Machine-learning estimates.

Zr32MnGa10Ag7 (#7)
functional: ML-r2SCAN
C11: 173 GPa

Li2Cs2GeTe4 (#42)
functional: ML-r2SCAN
r2SCAN gap without SOC: 1.03 eV

YbSc2Ir3 (P4/mmm)
functional: ML-r2SCAN
tensile modulus: 176 GPa

LaIr2In2 (I4/mmm)
functional: ML-r2SCAN
T_Debye: 184 K

ZnxCd1−xTe (x = 0.0625)–CdTe heterointerface on a (001) In0.75Ga0.25Sb substrate
functional: ML-HSE06 with spin–orbit coupling
estimated energy gap of Zn0.0625Cd0.9375Te: 1.27 eV

tetragonal Cr5B3 (101) grown on orthorhombic BaPdS2 (010), coincidence cell 2
functional: ML-r2SCAN+rVV10
smallest cross-interface atomic separation: 2.14 angstrom

LiVO3 (#148), interstitial oxygen
functional: ML-HSE06
remark: further charges may be stable
donor ionization energy (+/0): 2.50 eV

Ba2Al2As3 (#12), neutral missing arsenic atom, As-rich regime
functional: ML-r2SCAN
formation energy without structural relaxation: 3.29 eV